melt-quenched amorphous P–Te–Se (10 at.% P, 48 at.% Te and 42 at.% Se)
functional: ML-r2SCAN+rVV10
remark: a learned potential made the glass
Young's modulus: 16.7 GPa